Surrogate-model predictions

I4/mcm TlInTe2(211) on Fm-3m PbSe(100) / ML-estimated r2SCAN+rVV10 / work of separation 0.41 J/m²
Im-3m Cr(111) on Fm-3m Li2Te(111) / ML-estimated r2SCAN+rVV10 (remark: this method failed a lab check: work of separation) / work of separation 1.26 J/m²
orthorhombic W₂C(101)/InSe(0001) [P-6m2] interface / ML-estimated r2SCAN+rVV10 (remark: this method failed a lab check: work of separation) / work of separation 1.5 J/m²
cubic ZrRu(110)/hexagonal TiSe(10-10) interface / ML-estimated r2SCAN+rVV10 / work of separation 2.29 J/m²
cubic AuZn(100)/β′-NbRu(101) interface / ML-estimated r2SCAN+rVV10 / work of separation 3.32 J/m²
rhombohedral CuGaO₂(01-12)/tetragonal InGaP₂(100) [zincblende (110)] interface / ML-estimated r2SCAN+rVV10 / work of separation 0.55 J/m²
NaCl(001) (rock salt structure)–Co(0001) interface / ML-estimated r2SCAN+rVV10 (remark: this method failed a lab check: a work of adhesion's change between two substrates) / work of separation 0.49 J/m²
monoclinic NiPS₃(001)/rhombohedral InF₃(01-12) interface / ML-estimated r2SCAN+rVV10 / work of separation 0.38 J/m²
orthorhombic YAlO₃(100)/rhombohedral Sr₃P₂O₈(01-12) interface / ML-estimated r2SCAN+rVV10 / work of separation 1.75 J/m²
hexagonal AlB₂(10-12)/tetragonal Sn(100) interface / ML-estimated r2SCAN+rVV10 / work of separation 1.25 J/m²
Pnma ZrGe(010) on Fm-3m YN(100) / ML-estimated r2SCAN+rVV10 (remark: this method failed a lab check: work of separation) / work of separation 1.69 J/m²
tetragonal TiSb₂(112)/InSe(0001) [P6₃/mmc] interface / ML-estimated r2SCAN+rVV10 (remark: this method failed a lab check: work of separation) / work of separation 0.38 J/m²
orthorhombic V₃B₄(001)/cubic AuZn(110) interface / ML-estimated r2SCAN+rVV10 / work of separation 3.24 J/m²
rhombohedral MoB₂(10-14)/MAX-phase Ti₂GaN(0001) interface / ML-estimated r2SCAN+rVV10 / work of separation 5.11 J/m²
TiSi₂(111) [Fddd]/rock-salt NiO(100) interface / ML-estimated r2SCAN+rVV10 (remark: this method failed a lab check: work of separation) / work of separation 1.15 J/m²
tetragonal Nb₄O₅(100)/cubic Mo₃Si(100) interface / ML-estimated r2SCAN+rVV10 / work of separation 4.39 J/m²
rhombohedral ZrCl₂(0001)/cubic KMgF₃(100) interface / ML-estimated r2SCAN+rVV10 / work of separation 0.22 J/m²
hexagonal NdGa₂(0001)/cubic YH₂(111) interface / ML-estimated r2SCAN+rVV10 / work of separation 1.61 J/m²
P21/m ZrSe3(001) on P63mc GaN(11-20) / ML-estimated r2SCAN+rVV10 / work of separation 0.4 J/m²
monoclinic Ni₃Sn₄(001)/cubic LaMg(100) interface / ML-estimated r2SCAN+rVV10 / work of separation 2.29 J/m²
Ni(111) on YB6(111) (calcium hexaboride structure) / ML-estimated r2SCAN+rVV10 (remark: this method has passed no lab check, and failed one on pairs that react) / work of separation 3.14 J/m²
P21/c MoO2(010) on R-3m Sr3V2O8(0001) / ML-estimated r2SCAN+rVV10 (remark: this method failed a lab check: work of separation) / work of separation 0.89 J/m²
Pm-3m SrMg(100) on P213 ZrOS(100) / ML-estimated r2SCAN+rVV10 (remark: this method failed a lab check: work of separation) / work of separation 2.06 J/m²
Pnma Ba3GeO(010) on Fm-3m KF(100) / ML-estimated r2SCAN+rVV10 / work of separation 0.42 J/m²
hexagonal BeO(11-20)/cubic Ag₂O(110) interface / ML-estimated r2SCAN+rVV10 / work of separation 1.08 J/m²
rhombohedral HgIn(10-14)/tetragonal WSi₂(001) interface / ML-estimated r2SCAN+rVV10 / work of separation 1.59 J/m²
I4/mmm TaNi2(110) on P6/mmm SrAg5(0001) / ML-estimated r2SCAN+rVV10 / work of separation 2.62 J/m²
orthorhombic LiC(011)/spinel ZnAl₂S₄(100) interface / ML-estimated r2SCAN+rVV10 / work of separation 0.42 J/m²
η′-Cu₆Sn₅(001)/tetragonal YSi₂(001) interface / ML-estimated r2SCAN+rVV10 / work of separation 1.92 J/m²
orthorhombic CaBr₂(100)/tetragonal ThOTe(001) interface / ML-estimated r2SCAN+rVV10 / work of separation 0.24 J/m²
Pm-3m TaIr3(111) on P42/mnm FeF2(101) / ML-estimated r2SCAN+rVV10 (remark: this method failed a lab check: work of separation) / work of separation 1.76 J/m²
SiO₂(001) (α-cristobalite structure)–Au(111) interface / ML-estimated r2SCAN+rVV10 (remark: this method failed a lab check: a work of adhesion's change between two substrates) / work of separation 0.98 J/m²